{"formula": "amorphous HfAlON (23.7 at.% Hf, 13.3 at.% Al, 54.2 at.% O and 8.8 at.% N)", "xc": "ML-r2SCAN+rVV10", "remark": "a learned potential made the glass", "E [GPa]": 160}
{"formula": "amorphous Sn–As–Sb–Te (3 at.% Sn, 80 at.% As, 8 at.% Sb and 9 at.% Te)", "xc": "ML-r2SCAN+rVV10", "remark": "a learned potential made the glass", "E [GPa]": 30.3}
{"formula": "amorphous Fe59Si41 oxide", "xc": "ML-r2SCAN+rVV10", "remark": "a learned potential made the glass", "E [GPa]": 72}
{"formula": "amorphous As–Sb–Se–S (13 at.% As, 23 at.% Sb, 8 at.% Se and 56 at.% S)", "xc": "ML-r2SCAN+rVV10", "remark": "a learned potential made the glass", "E [GPa]": 17.9}
{"formula": "amorphous Sn–Ge–Se (16 at.% Sn, 54 at.% Ge and 30 at.% Se)", "xc": "ML-r2SCAN+rVV10", "remark": "a learned potential made the glass", "E [GPa]": 48.4}
{"formula": "amorphous Ge–Sb–Te (16 at.% Ge, 46 at.% Sb and 38 at.% Te)", "xc": "ML-r2SCAN+rVV10", "remark": "a learned potential made the glass", "E [GPa]": 26.8}
{"formula": "amorphous Ni–B–N (34 at.% Ni, 61 at.% B and 5 at.% N, 2.525 g/cc)", "xc": "ML-r2SCAN+rVV10", "remark": "a learned potential made the glass", "E [GPa]": 264}
{"formula": "amorphous bismuth silicon aluminum oxide (Si/(Bi+Si+Al) = 0.37, Al/(Bi+Si+Al) = 0.17)", "xc": "ML-r2SCAN+rVV10", "remark": "a learned potential made the glass", "E [GPa]": 61}
{"formula": "amorphous WSiON (18.6 at.% W, 13.4 at.% Si, 38.8 at.% O and 29.2 at.% N)", "xc": "ML-r2SCAN+rVV10", "remark": "a learned potential made the glass", "E [GPa]": 114}
{"formula": "amorphous Zn81As19 oxide", "xc": "ML-r2SCAN+rVV10", "remark": "a learned potential made the glass", "E [GPa]": 83}
{"formula": "amorphous Si0.494B0.241N0.264:H (13 at.% H, 2.463 g/cc)", "xc": "ML-r2SCAN+rVV10", "remark": "a learned potential made the glass", "E [GPa]": 151}
{"formula": "amorphous Te60Nb21Al19 oxide", "xc": "ML-r2SCAN+rVV10", "remark": "a learned potential made the glass", "E [GPa]": 56}